Estimated by a model fitted to DFT

Q: What does estimated r²SCAN+rVV10 give for Cmcm SrSn(010) on P21/m TaS3(10-1)?
A: The ideal work of separation is 0.92 J/m^2.

Q: What does estimated r²SCAN+rVV10 give for Rh(001) on CdF2(111) (fluorite structure) (remark: this method failed a lab check: a work of adhesion's change between two substrates)?
A: The ideal work of separation is 0.96 J/m^2.

Q: What does estimated r²SCAN+rVV10 give for a Gd2BiO2(101)/BaCu2S2(101) stack (remark: this method failed a lab check: work of separation)?
A: The ideal work of separation is 1.49 J/m^2.

Task: estimate the estimated r²SCAN+rVV10 result for a NbB(001)/Ba3P2O8(0001) stack (remark: this method failed a lab check: work of separation).
Answer: ideal work of separation 0.75 J/m^2

Q: What does estimated r²SCAN+rVV10 give for a RbSmO2(0001)/Cu2ZnSiS4(010) stack?
A: The ideal work of separation is 0.28 J/m^2.

Task: estimate the estimated r²SCAN+rVV10 result for a NaBr(110)/AlSb(110) stack.
Answer: ideal work of separation 0.65 J/m^2

Task: estimate the estimated r²SCAN+rVV10 result for a SrTiO3(100)/Sr2NI(11-20) stack.
Answer: ideal work of separation 1.41 J/m^2

Task: estimate the estimated r²SCAN+rVV10 result for Fm-3m Al(111) on Pm-3m YZn(100).
Answer: ideal work of separation 2.39 J/m^2

Task: estimate the estimated r²SCAN+rVV10 result for a CoAl(110)/AgScSe2(10-12) stack (remark: this method failed a lab check: work of separation).
Answer: ideal work of separation 1.47 J/m^2

Q: What does estimated r²SCAN+rVV10 give for Ca(111) on B-ended ScB2(11−21) (aluminium diboride structure) (remark: this method has passed no lab check, and failed one on pairs that react)?
A: The ideal work of separation is 2.64 J/m^2.

Task: estimate the estimated r²SCAN+rVV10 result for F-43m GaSb(111)B on I4/mcm TlInTe2(100).
Answer: ideal work of separation 0.39 J/m^2

Q: What does estimated r²SCAN+rVV10 give for Sb(0001) on WSi2(001) (molybdenum disilicide structure) (remark: this method has passed no lab check, and failed one on pairs that react)?
A: The ideal work of separation is 1.11 J/m^2.

Task: estimate the estimated r²SCAN+rVV10 result for a Li2S(110)/AgLaOS(001) stack.
Answer: ideal work of separation 0.82 J/m^2

Task: estimate the estimated r²SCAN+rVV10 result for Ce(111) bonded to Al2SiO5(001) (andalusite structure) (remark: this method failed a lab check: a work of adhesion's change between two substrates).
Answer: ideal work of separation 1.99 J/m^2

Task: estimate the estimated r²SCAN+rVV10 result for I4/mmm TiH2(101) on Pm-3m VRh3(100).
Answer: ideal work of separation 3.96 J/m^2

Task: estimate the estimated r²SCAN+rVV10 result for an Al5C3N(0001)/RbF(100) stack.
Answer: ideal work of separation 0.6 J/m^2

Q: What does estimated r²SCAN+rVV10 give for Fm-3m Al(111) on Fd-3m ScNi2(110)?
A: The ideal work of separation is 3.81 J/m^2.

Task: estimate the estimated r²SCAN+rVV10 result for a c-BN(110)/BaSnF6(10-10) stack.
Answer: ideal work of separation 0.91 J/m^2

Q: What does estimated r²SCAN+rVV10 give for a ZrC(100)/TiN(100) stack?
A: The ideal work of separation is 1.44 J/m^2.

Q: What does estimated r²SCAN+rVV10 give for a Pd(100)/Bi2GeO5(110) stack (remark: this method failed a lab check: work of separation)?
A: The ideal work of separation is 1.3 J/m^2.

Q: What does estimated r²SCAN+rVV10 give for a K2PtCl4(111)/Ar(111) stack?
A: The ideal work of separation is 0.07 J/m^2.

Task: estimate the estimated r²SCAN+rVV10 result for a TaSi2(10-11)/Zr2InN(10-10) stack.
Answer: ideal work of separation 1.87 J/m^2

Q: What does estimated r²SCAN+rVV10 give for a TaN(10-10) [P-62m]/LuIr2(110) stack?
A: The ideal work of separation is 4.05 J/m^2.

Q: What does estimated r²SCAN+rVV10 give for a ZrMo2(110)/CaF2(110) stack (remark: this method failed a lab check: work of separation)?
A: The ideal work of separation is 1.16 J/m^2.

Task: estimate the estimated r²SCAN+rVV10 result for P63/mmc Mg(0001) on P63/mmc Lu(10-11).
Answer: ideal work of separation 1.92 J/m^2

Task: estimate the estimated r²SCAN+rVV10 result for a Pt3Ge2(001)/Cu2MgSiS4(010) stack (remark: this method failed a lab check: work of separation).
Answer: ideal work of separation 0.56 J/m^2

Q: What does estimated r²SCAN+rVV10 give for Os(0001) bonded to V2O5(001) (shcherbinaite structure) (remark: this method failed a lab check: a work of adhesion's change between two substrates)?
A: The ideal work of separation is 1.09 J/m^2.

Task: estimate the estimated r²SCAN+rVV10 result for a ThTe(110)/Bi2In4S9(001) stack (remark: this method failed a lab check: work of separation).
Answer: ideal work of separation 1.81 J/m^2

Task: estimate the estimated r²SCAN+rVV10 result for Fd-3m TiW(110) [bcc (110)] on Fm-3m CoSi2(110).
Answer: ideal work of separation 4.81 J/m^2

Q: What does estimated r²SCAN+rVV10 give for Im-3m Ir3Ge7(100) on Fm-3m AgCl(100) (remark: this method failed a lab check: work of separation)?
A: The ideal work of separation is 1.01 J/m^2.

Task: estimate the estimated r²SCAN+rVV10 result for a Ba3P2O8(0001)/BiGaO3(010) stack.
Answer: ideal work of separation 0.6 J/m^2

Q: What does estimated r²SCAN+rVV10 give for a PdGe(111)/NbPd3(101) stack?
A: The ideal work of separation is 3.59 J/m^2.